Compound & Symmetry & Method & Result \\
\hline
Sc$_3$CuGaAl$_2$Ge$_2$ & Amm2 & ML-DFT (r2SCAN) & ħω_p (intraband, unscreened) 3.37 eV \\
Co$_5$Ca$_3$ & Cmmm & ML-DFT (r2SCAN) & volume-specific absorption cross-section σ$_{abs}$/V of a small sphere in H₂O (400–700 nm) 19.7 μm²/μm³ \\
La$_3$Ni$_2$C$_4$ & C2/m & ML-DFT (r2SCAN) & absorptive part ε$_2$ of the interband dielectric function averaged from 800 to 2500 nm 25.7 \\
CoRhPt$_2$ & P4/mmm & ML-DFT (r2SCAN) & C$_{66}$ 105.8 GPa \\